Estimates, from a fitted model

For each compound: ML-estimated lattice parameter c [Angstrom]; ML-estimated elastic modulus [GPa]; ML-estimated thermal conductivity [W/m·K]
lanthanum gallium tin sulfide (La3GaSnS7) (space group P63) is 6.8, 70, 0.81
YbGeW (space group P-62m) is 5.2, 143, 4.82
copper indium aluminum selenide (CuIn0.9Al0.1Se2) (space group I-42d) is 12.3, 60, 3.35
Nb1.1O1.6S0.4 (space group P-3m1) is 8.6, 197, 4.12
cesium lead iodide (Cs3Pb2I9) (space group P63/mmc) is 13.1, 14.6, 0.255
Cs-Na compound CsNa2 (space group P63/mmc) is 12.3, 4.08, 19.9
cadmium orthovanadate (space group R3c) is 13.3, 91, 2.74
CsSb(PS3)2 (space group R-3) is 12.3, 23.9, 0.84
SiAg6SeO8 (space group I41/amd) is 10.8, 60, 1.23
neodymium tin bromide (Nd5Sn3Br) (space group P63/mcm) is 6.8, 80, 2.51
Mn3Ba4Ge3O15 (space group P63/m) is 6.8, 100, 2.79
YRb2NaSb2S8 (space group P-3m1) is 11.3, 29.3, 0.79
SmFeTe0.9W0.1O6 (space group P-3) is 7.2, 170, 3.84
Nd-Cd-Cu compound Nd2CdCu2 (space group P4/mbm) is 3.56, 52, 10.9
Ag-Al compound AgAl2 (space group P4/mmm) is 4.95, 83, 113
yttrium gold arsenide (YAuAs) (space group P63/mmc) is 9.1, 111, 2.04
BBaFS3Zn (space group P-6) is 7.4, 52, 1.22
Cu2CdGe0.6Ba0.4Se4 (space group I-42m) is 11.5, 58, 1.05
TiTl2Ge3O8.1S0.9 (space group P63/m) is 8.9, 85, 1.40
ytterbium cobalt oxide (YbCo2O4) (space group R-3m) is 11.3, 162, 5.8
calcium strontium tungsten oxide (Ca0.2Sr0.8WO4) (space group I41/a) is 12.6, 87, 2.84
manganese tin bismuth oxide (MnSnBi2O6) (space group R-3) is 12.2, 122, 1.94
Rb4Sb6W (space group P-3) is 9.7, 22.9, 0.88
Er2Sn0.85Si0.15Pd2 (space group P42/mnm) is 4.60, 95, 14.6
MgGe2Cd2 (space group I4/mmm) is 9.8, 65, 18.7
HfSeO (space group P4/nmm) is 6.2, 153, 4.19
Nd2GaCrO6 (space group R-3c) is 13.7, 223, 3.26
MgB1.5C0.5 (space group P6/mmm) is 5.3, 289, 24.7
holmium titanium phosphide (HoTiP11) (space group I4/mmm) is 9.1, 120, 2.79
La-Pd compound La3Pd2 (space group P41212) is 7.9, 35.9, 2.23
gadolinium gold chloride (Gd2Au5Cl21) (space group P41212) is 12.9, 17.7, 0.91
La2Li3Si4O12F (space group P63/mmc) is 8.0, 122, 2.18